| formula | symmetry | theory | S-wave velocity V_S [km/s] |
|---|---|---|---|
| Al₃GaAu₄Zr₂ | P-4m2, #115 | ML-DFT-r2SCAN | 2.05 |
| Pd13Ge2 | C2/m | ML-DFT-r2SCAN | 1.79 |
| AgFeGaO₄ | Pmm2, #25 | ML-DFT-r2SCAN | 2.67 |
| Mo₂SrO₄ | Pmmn, #59 | ML-DFT-r2SCAN | 2.66 |
| C₈H₄Cl₂CuN₂Se₄ | C2/m, #12 | ML-r2SCAN+rVV10 | 1.64 |
| Sc₆SbMn₅ | Cmmm, #65 | ML-DFT-r2SCAN | 2.78 |
| MoSnIn₆Zr₆ | P-1, #2 | ML-DFT-r2SCAN | 2.49 |
| Ta₃Mg₂Si₄ | Pnma, #62 | ML-DFT-r2SCAN | 3.38 |